Machine-learning estimates, not calculations

ML-predicted HSE06 hybrid DFT predicts that Li at an interstitial site complexed with Cl at an interstitial site in hexagonal GaN (remark: shallow levels aren't counted) has a (2+/+) charge transition level above the VBM of 1.92 eV. ML-predicted HSE06 hybrid DFT gives Y at the Ga position complexed with Ca at the Ga position in zinc-blende GaAs a binding energy E_b (positive means attraction) for Ca_Ga′ + Y_Ga^{×} → (Ca_Ga–Y_Ga)′ of -0.07 eV. estimated HSE06 hybrid DFT gives Mo on Hf's site next to interstitial H in monoclinic HfO2 (P21/c) a binding energy E_b (positive means attraction) for neutral defects of 1.6 eV. ML-predicted HSE06 hybrid DFT predicts that N at the O position complexed with Cd at the Zr position in monoclinic ordered Hf0.5Zr0.5O2 (Pc) (an ordered alloy) (remark: shallow levels aren't counted) has a (+/-) charge transition level above the VBM of 2.33 eV. ML-HSE06 hybrid DFT predicts that Ni at an interstitial site complexed with S at the O position in hexagonal La2O3 (P-3m1) (remark: shallow levels aren't counted) has a (2+/+) charge transition level above the VBM of 2.37 eV. ML-estimated r2SCAN meta-GGA predicts that C migration by the vacancy mechanism in ZrO2 (P21/c) (monoclinic, on O's site, paired with a vacancy of O, charge +2) has a migration barrier of 2.23 eV. ML-predicted HSE06 hybrid DFT predicts that Na at an interstitial site complexed with a single vacancy in cubic diamond (C) (remark: shallow levels aren't counted) has a (+/0) charge transition level above the VBM of 0.82 eV. surrogate HSE06 hybrid DFT predicts that Zr at the Ga position complexed with As at the O position in monoclinic InGaZnO4 (P2/m) (an ordered alloy) has a binding energy E_b (positive means attraction) for As_O^{•••} + Zr_Ga^{•} → (As_O–Zr_Ga)^{••••} of -1.02 eV.